# Learned estimates of DFT results for real and hypothetical materials (not calculations)

crystal; space group; theory; absorption of a small sphere in water (700 to 1350 nm) [μm²/μm³]
Ni2GaS3 (nickel gallium sulfide); No. 62; ML-DFT-r2SCAN; 7.39